Estimates from a network trained on simulations for known or invented materials.

ML-r2SCAN meta-GGA run on La2HfCo2 [Immm] finished: resistivity times mean free path along worst axis = 24 ×10⁻¹⁶ Ω m²
ML-r2SCAN meta-GGA run on Cu4Ge2Sc3SiY [R3m, rhombohedral] finished: resistivity times mean free path along worst axis = 65 ×10⁻¹⁶ Ω m²
ML-r2SCAN meta-GGA run on Al6B5Co3Fe6Y3 [C2, monoclinic] finished: resistivity times mean free path along worst axis = 58 ×10⁻¹⁶ Ω m²
ML-r2SCAN meta-GGA run on MnNbNi13Pt2Au2 [I-42m] finished: resistivity times mean free path along worst axis = 17 ×10⁻¹⁶ Ω m²
ML-r2SCAN meta-GGA run on AgAl3Ge2Ti3 [P-62m, hexagonal] finished: resistivity times mean free path along worst axis = 65 ×10⁻¹⁶ Ω m²
ML-r2SCAN meta-GGA run on CMnSc2Zn [P4/mmm, tetragonal] finished: resistivity times mean free path along worst axis = 23 ×10⁻¹⁶ Ω m²
ML-r2SCAN meta-GGA run on BaAg6Ge2 [P4/mmm] finished: resistivity times mean free path along worst axis = 20 ×10⁻¹⁶ Ω m²
ML-r2SCAN meta-GGA run on AlMgSi4 [P63mc, hexagonal] finished: resistivity times mean free path along worst axis = 43 ×10⁻¹⁶ Ω m²